Within ML-r2SCAN+rVV10 with HSE06 band edges, cubic Cu₃TaS₄(100) grown on orthorhombic GeF₂(100) is found to have a barrier height for holes going from Cu₃TaS₄ to GeF₂ of 1.59 eV.
Within ML-r2SCAN+rVV10 with HSE06 band edges, SiO₂(100) (P4₁2₁2) grown on CsCl-type TlCl(110) is found to have a barrier height for holes going from SiO₂ to TlCl of -2.42 eV.